Within ML-r2SCAN, hexagonal RhLaGe [P63/mmc] is found to have a R(450 nm) of 47.7 %.
Within ML-r2SCAN, rhombohedral Ru3Nb2Si2 [R3m] is found to have a Debye-averaged speed of sound of 3.90 km s⁻¹.
Within ML-r2SCAN, orthorhombic Gd2CaGe4O12 [Cmme] is found to have a c-axis hole effective mass of 3.8 m₀.
SrIrInSi [R3m] was studied in ML-r2SCAN, where its spectral width of the indefinite-permittivity range equals 0.001 eV.
Within ML-r2SCAN with spin–orbit coupling, NaLaSeS [R3m] is found to have a valence-band spin splitting of 0.19 meV.
A missing tellurium atom (V(Te)) in tetragonal Al2GeTe [I-42d] (at the chemical potential limit most favorable to the defect) was studied in ML-r2SCAN+rVV10 with HSE06 band edges (remark: further charges may be stable), where its formation energy (charge 0, Fermi level at VBM) equals 2.94 eV.
barium sulfate (100) (baryte structure) covered by aluminum(001) was studied in ML-r2SCAN+rVV10 (remark: this method failed a lab check), where its equilibrium wetting angle θ_eq equals 131 deg.
Within ML-r2SCAN+rVV10, tetragonal Li2BaGeTe3Se [I-42m] is found to have a phonon contribution to the Helmholtz free energy (T = 600 K) of -197 meV per atom.